A fitted model's guesses for materials that may not exist:

We ran ML-r²SCAN with HSE06 band edges on Gd5Si3 on InGaP2(001) (remark: this method failed a lab check; 4f levels left out) and found that its Ec − EF at the interface is 0.55 eV.

When bilayer ThS3 is calculated with ML-r²SCAN+rVV10 (remark: this method failed a lab check), the separation energy per unit area is 0.279 J/m2.

We ran ML-r²SCAN+U on the (105) SrDy2MgO5 surface in Immm (from the bulk band edges) (remark: 4f levels left out) and found that its IP is 5.54 eV.

When AgZn7Ga4 in P-3m1 is calculated with ML-DFT (r2SCAN), the estimated VBM–CBM gap is 0.00 eV.

When PbTiSe3 in R3m is calculated with ML-r²SCANh (remark: without LO-TO splitting), the top zone-centre optical mode is 277 1/cm.

When Ni(111) on Ta3N5(110) (pseudobrookite structure) is calculated with ML-r²SCAN+rVV10 with HSE06 band edges, the Ec − EF at the interface is 0.51 eV.

When Au and Y on each other's sites in YAu3C3 in P63/mmc (charge: 0) is calculated with ML-DFT (r2SCAN), the site-exchange energy for two neighboring atoms is 3.68 eV.

When a-Al2O3 with a crystalline Ta3HfN4 overlayer, interfacial oxygen 7 nm⁻² is calculated with ML-DFT (r2SCAN) (remark: a learned potential made the glass; this method failed a lab check), the WF_eff is 5.17 eV.